At the ML-r2SCAN level, Sr2(CN2)F2 (space group P-3m1) shows a static dielectric constant of 6.47.